## orthorhombic TaSnSb in Fmmm, #69
ML-r2SCAN meta-GGA results
bulk over shear modulus: 1.55

## orthorhombic Y2In3Sn3 in Pmmm, #47
ML-r2SCAN meta-GGA results
bulk over shear modulus: 3.15

## Sr2AuSe8 in P4/mmm
ML-r2SCAN meta-GGA results
bulk over shear modulus: 2.76

## orthorhombic Fr6NaAg2Au3Cl18 in Cmcm, #63
ML-r²SCAN+rVV10 results
bulk over shear modulus: 2.14

## monoclinic C14H20N2LiO2P in Cc, #9
ML-r²SCAN+rVV10 results
bulk over shear modulus: 2.36

## trigonal Sr2La2Ga6Rh5 in P-3m1, #164
ML-r2SCAN meta-GGA results
bulk over shear modulus: 2.74

## triclinic Sc2P4O9 in P-1, #2
ML-r2SCAN meta-GGA results
bulk over shear modulus: 1.41

## DyRh4Ge2 in I4mm
ML-r2SCAN meta-GGA results
bulk over shear modulus: 2.82

## trigonal KInB2N2 in P31m, #157
ML-r2SCAN meta-GGA results
bulk over shear modulus: 1.64

## rhombohedral GaP3 in R-3m, #166
ML-r2SCAN meta-GGA results
bulk over shear modulus: 1.91

## hexagonal Cs3Ga2Br9 in P6_3/mmc, #194
ML-r²SCAN+U+rVV10 results
bulk over shear modulus: 1.93

## CaZrV2O8 in P-3m1
ML-r2SCAN meta-GGA results
bulk over shear modulus: 2.97

## orthorhombic La4Th2SbTe in Cmcm, #63
ML-r²SCAN+rVV10 results
bulk over shear modulus: 1.97

## tetragonal SeRuAl2 in P4/mmm, #123
ML-r2SCAN meta-GGA results
bulk over shear modulus: 1.76

## cubic Y3Cu3Sb4 in I-43d, #220
ML-r²SCAN+rVV10 results
bulk over shear modulus: 1.52

## monoclinic Y7In8Sn6Pd6 in C2/m, #12
ML-r2SCAN meta-GGA results
bulk over shear modulus: 2.03